According to ML-r²SCAN, a Ta2B contact on InAlP2 (001) has an areal energy density of the interface of 0.91 J/m2. At the ML-r²SCAN with HSE06 band edges level, a Lu5Si3 contact on Si (100), with La segregated at the interface (remark: this method failed a lab check) shows an E_c − E_F at the interface of 0.18 eV. According to ML-HSE, Cd8Cu8Zn8Sn7RePo32 [I-4] has a predicted energy band gap of 0.07 eV. According to ML-r²SCAN+rVV10, the (110) surface of In38Cu3As35 [P-4] has a surface formation energy of 0.70 J/m2. According to ML-r²SCAN, a neutral Ba monovacancy (V_{Ba}) in monoclinic Ba2MgO3 [Cc] (Ba-rich conditions) has a ΔE_f of 7.24 eV. At the ML-r²SCAN level, trigonal RuPdSrO6 (0001) [P312] shows an ionization energy of 4.00 eV. According to ML-HSE06+SOC, Cd0.4375Mg0.5625S0.4375Se0.5625/In0.6875Ga0.3125As on InP(001) (remark: this method failed a lab check) has a valence band offset (Cd0.4375Mg0.5625S0.4375Se0.5625 relative to In0.6875Ga0.3125As) of -1.54 eV. At the ML-r²SCAN+rVV10 level, Re (0001)/SrO-terminated SrTiO3 (001) (remark: this method failed a lab check) shows a work of separation of 0.92 J/m2. According to ML-BEEF-vdW, on RPBE's structures, monoclinic Pt4AlCa3Sr4Ba (0 1 1) [P2_1/c] has an OOH adsorption energy (BEEF-vdW) of 1.19 eV. At the ML-r²SCAN level, rhombohedral Ca3B2O6 (01-12) [R-3c] (from the bulk band edges) shows an ionization energy of 5.83 eV. According to ML-r²SCAN+rVV10, a Ti5Si4 (100)/Sr2NI (0001) junction (remark: this method failed a lab check) has a work of separation of 0.71 J/m2. At the ML-r²SCAN level, crystalline Ta3W on amorphous Al2O3 with 7 O/nm² between them (remark: a learned potential made the glass) shows a work of separation W_sep without relaxation of 1.87 J/m2. At the ML-r²SCAN level, rhombohedral Rh2Hf4Si11 [R-3m] shows a modulus of rigidity of 96 GPa. At the ML-r²SCAN level, an isolated In solute atom in hexagonal Ir [P6_3/mmc] shows a ΔH_sol (elemental solute reference) of 0.61 eV. According to ML-r²SCAN, hexagonal GaAgTi4C2 [P6_3/mmc] has an electron-phonon resistivity at 300 K of 27.2 uOhm cm. At the ML-HSE level, monoclinic ScTl2F5 [C2/c] shows a predicted energy band gap of 5.01 eV.